Rough figures, taken from calculations and perturbed at random.

If you need the binding energy (positive if they attract) (between neutral defects) for Ag on Zn's site next to Li on Zn's site in wurtzite ZnO (P63mc) (remark: a level of Li_Zn(0) may be missing; Li_Zn probably holds its hole too weakly here), approximate HSE06 gives 0.4 eV.
For the binding energy (positive if they attract) (between neutral defects) of Al-site Hf paired with Al-site Mg in AlN (aluminium nitride), approximate HSE06 yields about 4.79 eV.
For Zn-site Sn paired with Zn-site Sn in ZnO (zinc monoxide), the approximate HSE06 binding energy (positive if they attract) (between neutral defects) is about 0.2 eV.
For Al-site Hf paired with Al-site Ti in AlN (aluminium nitride), the binding energy (positive if they attract) (between neutral defects) at the approximate HSE06 level of theory is 1.02 eV.
In the approximate HSE06 description of Si on B's site next to a vacancy of N in BN (F-43m) (remark: v_N can rearrange into a lower defect), the binding energy (positive if they attract) (between neutral defects) is 5.30 eV.
Property: binding energy (positive if they attract) (between neutral defects); system: W-site Nb paired with a W-site vacancy in tungstenite (tungsten(IV) sulfide) (P6_3/mmc, hexagonal); approximate HSE06 value: 0.1 eV.
The approximate HSE06 prediction for the binding energy (positive if they attract) (between neutral defects) of Ga-site Be paired with Ga-site Cd in GaN (gallium mononitride) is 0.07 eV.
This section concerns a substitutional S impurity paired with an O interstitial defect in Ge (germanium), whose binding energy (positive if they attract) (between neutral defects) in approximate HSE06 is about 0.41 eV.
This section concerns Al-site Mg paired with an O-site vacancy in alpha-aluminum(III) oxide, whose binding energy (positive if they attract) (between neutral defects) in approximate HSE06 is 4.1 eV.
With approximate HSE06, the binding energy (positive if they attract) (between neutral defects) for Al-site Si paired with an Al-site vacancy in AlN (aluminium nitride) (remark: v_Al can rearrange into a lower defect) is 4.9 eV.
Applied to Hf-site Y paired with an O-site vacancy in ordered Hf0.5Zr0.5O2 (Pc, monoclinic, ordered alloy), approximate HSE06 gives the binding energy (positive if they attract) (between neutral defects) as 3.82 eV.
We consider Mg-site Li paired with Mg-site Ti in MgO (magnesium monoxide), for which the approximate HSE06 binding energy (positive if they attract) (between neutral defects) is about 4.33 eV.
Modelling Zn-site Al paired with Zn-site Sn in ZnO (zinc monoxide) with approximate HSE06, one finds that the binding energy (positive if they attract) (between neutral defects) is -0.61 eV.
This section concerns O-site N paired with Hf-site Nb in monoclinic hafnium(IV) oxide (P2_1/c, monoclinic), whose binding energy (positive if they attract) (between neutral defects) in approximate HSE06 is about 2.55 eV.
